compound & space group & theory & remark & result \\
\hline
a-ZrO$_2$ with a largely disordered Tc$_3$Sr metal gate & - & ML-r2SCAN & a learned potential made the glass; this method failed a lab check & eWF 3.54 eV \\
C12H26Cl4N2O2Pt & P-1 & ML-HSE06 & - & ε$_{inf}$ 2.69 \\
non-crystalline Al$_{0.51}$Ge$_{0.49}$O$_{1.745}$ & - & an ML model of a learned potential & - & mass per unit volume 3.31 g/cm3 \\
NaSc3Ti5Cr6N15 & C2 & ML-PBEsol & - & heat of formation -1.29 eV/atom \\
Y$_{11}$Ni$_{60}$C$_6$ (2 1 1) surface & Im$\bar{3}$m, #229 & an ML model of the study of adsorption in HSE06+D4 (starting from r2SCAN's structures) & - & E$_{ads}$(H) from HSE06+D4 -1.13 eV \\
β-(In$_x$Ga$_{1-x}$)$_2$O$_3$ (x = 0.125)/β-Al$_x$In$_{1-x}$GaO$_3$ (x = 0.5) interface, pseudomorphic on β-Al$_{1.25}$Ga$_{0.75}$O$_3$(010) & - & an ML model of a dielectric-dependent hybrid + SOC & this method failed a lab check & conduction band offset (β-Al$_{0.5}$In$_{0.5}$GaO$_3$ relative to β-In$_{0.25}$Ga$_{1.75}$O$_3$) 0.10 eV \\
Sn$_5$Se$_6$ (1 1 $\bar{1}$) surface & C2/m, #12 & ML-r2SCAN+rVV10 & - & specific surface energy 0.32 J/m2 \\
crystalline Pt3Ir on amorphous HfO2 with 4.5 O/nm² between them & - & ML-r2SCAN & a learned potential made the glass; this method failed a lab check & eWF 6.06 eV \\